Estimates from a network trained on simulations (not simulated directly).

Calculations on InAs/Cd0.1875Mg0.8125S0.75Te0.25 on InAs(110) with ML-HSE06 + SOC (remark: this method failed a lab check) yield a VBM of InAs relative to Cd0.1875Mg0.8125S0.75Te0.25 of 1.00 eV. Calculations on the Ge/In0.25Ga0.75P0.5Sb0.5 heterojunction, coherently strained to (110)-oriented Ge with ML-HSE06 + SOC (remark: this method failed a lab check) yield a VBM of Ge relative to In0.25Ga0.75P0.5Sb0.5 of 0.06 eV.